Estimates, from a fitted model

# ML-estimated atomic volume Ω [Å³]; ML-estimated volume modulus [GPa]; ML-estimated Debye temperature θ_D [kelvin]
Si5H6Br10C4N2: 22 10.1 160
CaH4S2O5: 11.5 29.8 360
Sr4Sc2Ni6O13: 12.2 126 450
BaSc0.7B0.3PO5: 13.6 90 450
CeO2C2: 14.1 83 350
BH11S4N2IAu (P-1): 14.0 13.8 200
Ag2Mn3Li12O18: 9.9 69 460
KLaH4: 16.2 25.7 300